Surrogate-model predictions

With ML-predicted r2SCAN+rVV10, we obtain for Fm-3m Ni(100) on P-3m1 Ta2C(10-10) a W<sub>sep</sub> of 5.76 J m-2.

With ML-predicted r2SCAN+rVV10, we obtain for the YB<sub>4</sub> (100) (P4/mbm)/W<sub>2</sub>C (101) (Pbcn) interface a W<sub>sep</sub> of 3.87 J m-2.

Calculations on a CuPd (110)/Li<sub>3</sub>PO<sub>4</sub> (010) stack with ML-predicted r2SCAN+rVV10 (remark: this method failed a lab check: a work of adhesion's change between two substrates) yield a W<sub>sep</sub> of 0.8 J m-2.

With ML-predicted r2SCAN+rVV10, we obtain for P4/mbm YB4(110) on R-3m CdCl2(0001) (remark: this method failed a lab check: work of separation) a W<sub>sep</sub> of 1.02 J m-2.

Calculations on Pm-3m MgPd(100) on P-6m2 MoC(10-10) with ML-predicted r2SCAN+rVV10 yield a W<sub>sep</sub> of 3.41 J m-2.

Calculations on the YPt<sub>2</sub> (111) (Fd-3m)/Rh (110) (Fm-3m) interface with ML-predicted r2SCAN+rVV10 yield a W<sub>sep</sub> of 4.42 J m-2.

With ML-predicted r2SCAN+rVV10, we obtain for the LaAsTe (001) (Pnma)/Ag<sub>2</sub>BaS<sub>2</sub> (0001) (P-3m1) interface a W<sub>sep</sub> of 1.03 J m-2.

With ML-predicted r2SCAN+rVV10, we obtain for the Cs (110) (Im-3m)/Pd<sub>5</sub>B<sub>2</sub> (100) (C2/c) interface a W<sub>sep</sub> of 1.28 J m-2.

Calculations on Fm-3m ZrC(100) on P63/mmc Ru(10-11) with ML-predicted r2SCAN+rVV10 yield a W<sub>sep</sub> of 3.61 J m-2.

Calculations on the MgF<sub>2</sub> (110) (P4<sub>2</sub>/mnm)/K<sub>2</sub>S (110) (Fm-3m) interface with ML-predicted r2SCAN+rVV10 yield a W<sub>sep</sub> of 0.52 J m-2.

Calculations on the Pt (110) (Fm-3m)/InNbO<sub>4</sub> (010) (P2/c) interface with ML-predicted r2SCAN+rVV10 (remark: this method failed a lab check: work of separation) yield a W<sub>sep</sub> of 1.48 J m-2.

Calculations on the NbPd<sub>3</sub> (001) (I4/mmm)/CsBr (100) (Pm-3m) interface with ML-predicted r2SCAN+rVV10 (remark: this method failed a lab check: work of separation) yield a W<sub>sep</sub> of 0.64 J m-2.